Machine-learning estimates, not calculations

crystal; functional; remark; ideal work of separation [J m⁻²]
film of HfIr₃(100) (Pm3̄m) on MgGeP₂(100) (I4̄2d); ML-r2SCAN+rVV10; this method failed a lab check: work of separation; 4.03
Ce(001) coating on MgAl₂O₄(001); ML-r2SCAN+rVV10; this method failed a lab check: a work of adhesion's change between two substrates; 1.03
Fd-3m LaRu2(100) on P21/c Ca3WO6(010); ML-r2SCAN+rVV10; this method failed a lab check: work of separation; 1.75
film of ScTe(101̄0) (P6₃/mmc) on RbHoSe₂(112̄0) (R3̄m); ML-r2SCAN+rVV10; this method failed a lab check: work of separation; 0.52
film of ZrTe₂(0001) (P3̄m1) on ZnS(111)A (F4̄3m); ML-r2SCAN+rVV10; this method failed a lab check: work of separation; 0.29
film of MoO₂(100) (P2₁/c) on K₃P(0001) (P6₃/mmc); ML-r2SCAN+rVV10; this method failed a lab check: work of separation; 0.64
film of AuSn(0001) (P6₃/mmc) on SnS₂(0001) (P3̄m1); ML-r2SCAN+rVV10; this method failed a lab check: work of separation; 0.61
film of Rh(100) (Fm3̄m) on Sr₂Ru₃O₁₀(100) (C2/m); ML-r2SCAN+rVV10; -; 1.97
Fm-3m HoAs(100) on P63/mmc Al5C3N(0001); ML-r2SCAN+rVV10; this method failed a lab check: work of separation; 0.76
film of NbGe₂(101̄0) (P6₂22) on Pt(100) (Fm3̄m); ML-r2SCAN+rVV10; -; 4.26
film of Ti₆Ge₅(110) (Ibam) on Be₂C(111) (Fm3̄m); ML-r2SCAN+rVV10; this method failed a lab check: work of separation; 1.36
Ni(001) on TaSi2(10−11) (C40 structure); ML-r2SCAN+rVV10; this method has passed no lab check, and failed one on pairs that react; 4.68
film of Ru(101̄1) (P6₃/mmc) on SrZnF₄(101) (I4₁/a); ML-r2SCAN+rVV10; this method failed a lab check: work of separation; 1.12
film of Sn(101) (I4₁/amd) on In(001) (I4/mmm); ML-r2SCAN+rVV10; -; 0.97
film of PbF₂(111) (Fm3̄m) on Te(101̄0) (P3₁21); ML-r2SCAN+rVV10; -; 0.24
film of TiH₂(112) (I4/mmm) on Ti₂AlC(0001) (P6₃/mmc); ML-r2SCAN+rVV10; -; 3.06
film of TiRu(111) (Pm3̄m) on InGaO₃(0001) (P6₃/mmc); ML-r2SCAN+rVV10; this method failed a lab check: work of separation; 2.61
Ce(111) on ZnO(10−10) (wurtzite structure); ML-r2SCAN+rVV10; this method failed a lab check: a work of adhesion's change between two substrates; 2.04
film of Hf₂S(0001) (P6₃/mmc) on Y₃Ge₅(001) (Fdd2); ML-r2SCAN+rVV10; -; 3.48
film of Ti₂C(100) (Fd3̄m) on ZrRh₃(100) (Pm3̄m); ML-r2SCAN+rVV10; -; 4.39
film of Mo(110) (Im3̄m) on Nb₃Si₂(111) (P4/mbm); ML-r2SCAN+rVV10; -; 4.36
film of SrPd₅(112̄1) (P6/mmm) on PdHg(101) (P4/mmm); ML-r2SCAN+rVV10; -; 2.32
film of Al(100) (Fm3̄m) on CaHI(001) (P4/nmm); ML-r2SCAN+rVV10; this method failed a lab check: work of separation; 0.21
film of Mo₂N(101) (I4₁/amd) on CdF₂(111) (Fm3̄m); ML-r2SCAN+rVV10; this method failed a lab check: work of separation; 1.77